Estimated by a model fitted to DFT

compound & method & remark & result \\
\hline
film of R-3m Ti8C5(01-15) on I4/mmm In(110) & ML-estimated r2SCAN+rVV10 & - & work of separation per unit area 2.6 J/m² \\
film of I4/mmm In(101) on I4/mmm Rb2CaH4(001) & ML-estimated r2SCAN+rVV10 & this method failed a lab check: work of separation & work of separation per unit area 0.4 J/m² \\
film of Pm-3m NbO(100) on Pnma AlO2H(100) & ML-estimated r2SCAN+rVV10 & this method failed a lab check: work of separation & work of separation per unit area 1.1 J/m² \\
film of R-3c Ni3C(11-23) on I4/mcm CoSn2(101) & ML-estimated r2SCAN+rVV10 & - & work of separation per unit area 3 J/m² \\
film of Cmcm ScGe(010) on Pm-3m FeRh(100) & ML-estimated r2SCAN+rVV10 & - & work of separation per unit area 2.7 J/m² \\
film of Pm-3m TiIr3(100) on P63/mmc GaSe(0001) & ML-estimated r2SCAN+rVV10 & this method failed a lab check: work of separation & work of separation per unit area 1.3 J/m² \\
film of P63mc ZnO(11-20) on Pnma LaInO3(110) & ML-estimated r2SCAN+rVV10 & - & work of separation per unit area 1.6 J/m² \\
film of Cmcm Pd3S(110) on Pnma SrRuO3(100) & ML-estimated r2SCAN+rVV10 & - & work of separation per unit area 2 J/m² \\
film of Pm-3m LuMg(111) on Fm-3m NaI(100) & ML-estimated r2SCAN+rVV10 & this method failed a lab check: work of separation & work of separation per unit area 0.6 J/m² \\
Im-3m W(111) on F-43m InSb(111)A & ML-estimated r2SCAN+rVV10 & this method failed a lab check: work of separation & work of separation per unit area 2.9 J/m² \\
film of I4/mcm W2B(101) on P63/mmc Hf(0001) & ML-estimated r2SCAN+rVV10 & - & work of separation per unit area 5.4 J/m² \\
film of Fm-3m VN(100) on Fm-3m Pt(100) & ML-estimated r2SCAN+rVV10 & - & work of separation per unit area 3.3 J/m² \\
I4/m Zr5Te4(110) on Pm-3m KMgF3(110) & ML-estimated r2SCAN+rVV10 & this method failed a lab check: work of separation & work of separation per unit area 0.5 J/m² \\
film of Cmce Ga(001) on Pm-3m YPt3(111) & ML-estimated r2SCAN+rVV10 & - & work of separation per unit area 2.7 J/m² \\
film of P6/mmm LaCu2(10-11) on P63/mmc AuSn(10-10) & ML-estimated r2SCAN+rVV10 & - & work of separation per unit area 2.2 J/m² \\
film of I4/mmm TiH2(101) on R-3c Zr3O(11-23) & ML-estimated r2SCAN+rVV10 & - & work of separation per unit area 2.5 J/m² \\
film of I4mm BaSrTi2O6(110) [perovskite (100)] on P-42m AgIn5Se8(001) & ML-estimated r2SCAN+rVV10 & - & work of separation per unit area 0.6 J/m² \\
Fdd2 Y3Ge5(011) on Pm-3m LaCd(100) & ML-estimated r2SCAN+rVV10 & - & work of separation per unit area 2.8 J/m² \\
film of I4/mmm In(001) on Fm-3m HoTe(100) & ML-estimated r2SCAN+rVV10 & - & work of separation per unit area 1 J/m² \\
film of R-3m KHoS2(10-14) on Cmc21 K2S3(110) & ML-estimated r2SCAN+rVV10 & - & work of separation per unit area 0.4 J/m² \\
Sc(0001) on MgCO3(10−14) (calcite structure) & ML-estimated r2SCAN+rVV10 & this method failed a lab check: a work of adhesion's change between two substrates & interface separation energy 1 J/m² \\
film of P-4m2 InGaSb2(100) [zincblende (110)] on Fm-3m Ar(111) & ML-estimated r2SCAN+rVV10 & - & work of separation per unit area 0.1 J/m² \\
film of Fm-3m Th(110) on Pnma SrCO3(001) & ML-estimated r2SCAN+rVV10 & this method failed a lab check: work of separation & work of separation per unit area 1.3 J/m² \\
film of Pm-3m HfIr3(111) on R-3c RhF3(01-12) & ML-estimated r2SCAN+rVV10 & this method failed a lab check: work of separation & work of separation per unit area 2.3 J/m² \\